Output of a DFT surrogate for known or invented materials (not first-principles results).

ML-r2SCAN run on tetragonal AuH8InRb2 (P422) finished: ΔE(VB1–VB2) = 0.434 eV
ML-r²SCAN+rVV10 run on monoclinic Cl4ScTl (P2/c) finished: ΔE(VB1–VB2) = 0.213 eV
ML-r²SCAN+rVV10 run on B26H36F2O2 (P-1) finished: ΔE(VB1–VB2) = 0.012 eV
ML-r²SCAN+rVV10 run on C9H12FS3O4 (P-1) finished: ΔE(VB1–VB2) = 0.211 eV
ML-r²SCAN+rVV10 run on rhombohedral AgAl6Cl24K3Rb2 (R-3) finished: ΔE(VB1–VB2) = 0.003 eV
ML-r²SCAN+rVV10 run on C8H16 (P21/c) finished: ΔE(VB1–VB2) = 0.003 eV
ML-r²SCAN+rVV10 run on rhombohedral Br8Ga2LiRb (R-3) finished: ΔE(VB1–VB2) = 0.000 eV
ML-r2SCAN run on Tl4Gd3YO8 (Pmmm) finished: ΔE(VB1–VB2) = 0.454 eV